Estimates from a network trained on simulations for known or invented materials (not first-principles results)

tetragonal MnF2(101) with a tetragonal ZnGa2Se4(100) overlayer was studied in ML-r²SCAN+rVV10 with HSE06 band edges, where its VBM of ZnGa2Se4 relative to MnF2 equals 0.21 eV.

Within ML-r²SCAN+rVV10 with HSE06 band edges, Fm-3m RbI(100) on P4/nmm AgLaOS(102) is found to have a VBM of RbI relative to AgLaOS of -1.50 eV.

BaTiTe3(100) (P4mm) with a cubic CeO2(110) overlayer, lattice match 2 was studied in ML-r²SCAN+rVV10 with HSE06 band edges, where its VBM of CeO2 relative to BaTiTe3 equals -2.55 eV.

rhombohedral Ba2BiSbO6(01-12) with a cubic La2Hf2O7(110) overlayer was studied in ML-r²SCAN+rVV10 with HSE06 band edges, where its VBM of La2Hf2O7 relative to Ba2BiSbO6 equals -1.83 eV.